ML-r2SCAN meta-GGA predicts that Sc6As2NS3 (space group C2/m, monoclinic) has an average interband dielectric loss factor ε″ over the 800–2500 nm band of 11.8.
ML-r2SCAN meta-GGA gives TiW3Sb4 (space group Pm, monoclinic) a smallest intraband plasma frequency of 1.88 eV.
ML-r2SCAN meta-GGA predicts that Y2CuAl7 (space group P-4m2) has a speed of sound (longitudinal) of 6.04 km s⁻¹.
ML-r2SCAN+rVV10 with HSE06 band edges predicts that a native Te interstitial in BeCd2Te3 (space group Cmc21, orthorhombic) (at the allowed chemical potentials that minimize its formation energy) (remark: further charges may be stable) has a formation energy at the VBM for charge state +1 of 1.83 eV.